# Approximate values from a learned model (not first-principles results)

Q: What does ML-r2SCAN+rVV10 with HSE06 band edges give for Na on Zn's site in CaZn2Sb2 [P-3m1] (in the growth that favours it most) (remark: further charges may be stable)?
A: The E_form (E_F at midgap) is 0.1 eV.

Task: estimate the ML-r2SCAN+rVV10 result for the FeNi₃(110) (Pm3̄m)/ZnPtF₆(011̄2) (R3̄) interface (remark: this method failed a lab check).
Answer: work of separation 1.8 J/m2

Q: What does ML-r2SCAN give for hexagonal Ag₄Ni₈Hf₃ [P6₃mc, No. 186]?
A: The estimated E_g is 0.0 eV.

Task: estimate the ML-r2SCAN+rVV10 with HSE06 band edges result for TiN(001) on BaO(001) (rock salt structure).
Answer: electron injection barrier 0.3 eV

Task: estimate the ML-r2SCAN result for La2Cd2AsPO2 [P4mm] (at 300 K).
Answer: lattice thermal conductivity κ_l in the absence of isotopic disorder 4 W m⁻¹ K⁻¹

Q: What does ML-r2SCAN with HSE06's shift give for amorphous Ge12Se68P7Te13 (remark: a learned potential made the glass; this method failed a lab check)?
A: The estimated Tauc-plot optical bandgap is 1.3 eV.

Task: estimate the ML-r2SCAN+rVV10 with HSE06 band edges result for a BaAgSb(0001) (P6₃/mmc)/Cs₂PbCl₆(100) (Fm3̄m) stack.
Answer: valence-band edge of BaAgSb above that of Cs₂PbCl₆ 2.4 eV

Q: What does ML-r2SCAN+rVV10 give for the CdTe(110) (F4̄3m)/AlN(0001)A (P6₃mc) interface (remark: this method failed a lab check)?
A: The work of separation is 1.3 J/m2.